Surrogate-model predictions

With surrogate HSE06 hybrid DFT, we obtain for the complex formed by a vanadium interstitial and an O-site vacancy in monoclinic hafnium dioxide a pair binding energy (V(O)•• + vanadium(i)•• -> (V(O)–vanadium(i))••••, positive means attraction) of -0.53 eV.

Calculations on Re on Ga's site next to Zr on Ga's site in wurtzite GaN with ML-predicted HSE06 yield a binding energy (positive if they attract) (Re_Ga(+3) + Zr_Ga(+1) → Re_Ga–Zr_Ga(+4)) of -1.36 eV.

Calculations on C on O's site next to interstitial Ni in θ-Al2O3 in C2/m with surrogate HSE06 (remark: shallow levels aren't counted) yield an energy of the 0/-1 transition above the valence band top of 4.4 eV.

With ML-estimated HSE06, we obtain for a nearest-neighbor pair of a C_i interstitial and Bi in place of one Si atom in 4H-SiC in P63mc a complex binding energy, Bi_Si(-1) + C_i(0) → Bi_Si–C_i(-1) of 1.3 eV.

Calculations on Se_C bound to a nearest-neighbour C vacancy with charge -2 in diamond with surrogate r2SCAN yield an energy barrier for diffusion (excluding formation) of 8.48 eV.

Calculations on Se on the Si sublattice as a nearest neighbour of the Cr_i defect in silicon with ML-HSE06 yield a fixed-charge binding energy for Se_Si(0) + Cr_i(+1) → Se_Si–Cr_i(+1) of 0.87 eV.

With estimated HSE06, we obtain for the 1NN complex of interstitial Cu with interstitial O in alpha-quartz SiO2 in P3221 (remark: shallow levels aren't counted) a +2/+1 thermodynamic level (from VBM) of 0.74 eV.

Calculations on the nearest-neighbour pair of the As_Al substitutional defect and the In-on-Al substitution in wurtzite AlN with ML-HSE06 yield a binding energy associated with As_Al(0) + In_Al(0) → As_Al–In_Al(0) of 0.12 eV.

Calculations on the Nb_Zr-Cr_i complex in monoclinic ZrO2 with ML-predicted HSE06 (remark: shallow levels aren't counted) yield a E(+1/0) − E_VBM of 3.88 eV.

With surrogate HSE06, we obtain for O in place of one N atom beside substitutional Be on the Si sublattice in β-Si3N4 (remark: shallow levels aren't counted) a ε(-1/-3) − E_V of 5.64 eV.

Calculations on the +2 state of the interstitial Mn atom in zinc-blende CdTe with estimated r2SCAN yield an activation energy for migration of 0.6 eV.

Calculations on the Mn_Ga-Sn_Ga pair in zinc-blende GaAs with ML-estimated HSE06 yield an energy gain upon Mn_Ga(-1) + Sn_Ga(+1) → Mn_Ga–Sn_Ga(0) of 0.32 eV.